Estimated by a model fitted to DFT

Compound, Functional, Remark, Work of separation W_sep [J/m^2]
I41/amd CaCrO4(100) on I4/mmm Ba2PbO4(112), ML-r²SCAN+rVV10, -, 0.8
MoC (10-10) (P-6m2)/Cu2CdSnTe4 (001) (I-42m) junction, ML-r²SCAN+rVV10, this method failed a lab check: work of separation, 1.3
InNbO4 (010) (P2/c)/ZnO2H2 (001) (P212121) junction, ML-r²SCAN+rVV10, -, 1.7
RuAl (100) (Pm-3m)/Zr (10-10) (P63/mmc) junction, ML-r²SCAN+rVV10, -, 5.8
Pm (0001) (P63/mmc)/K2Te (111) (Fm-3m) junction, ML-r²SCAN+rVV10, this method failed a lab check: work of separation, 0.5
HfO2 (110) (Fm-3m)/C (110) (Fd-3m) junction, ML-r²SCAN+rVV10, -, 1.6
SrPd5 (11-21) (P6/mmm)/Mo (110) (Im-3m) junction, ML-r²SCAN+rVV10, -, 3.9
VB2 (10-11) (P6/mmm)/Fe3Si (100) (Fm-3m) junction, ML-r²SCAN+rVV10, -, 4.4
R-3m Bi3Se4(0001) on Pm-3m YbHg(111), ML-r²SCAN+rVV10, -, 2.4
Nb (110) (Im-3m)/ScGe (001) (Cmcm) junction, ML-r²SCAN+rVV10, -, 2.8
Fm-3m Ni(110) on Fm-3m Pt(111), ML-r²SCAN+rVV10, -, 4.5
YIr2 (100) (Fd-3m)/ZnGa2Te4 (100) (I-4) junction, ML-r²SCAN+rVV10, this method failed a lab check: work of separation, 2.2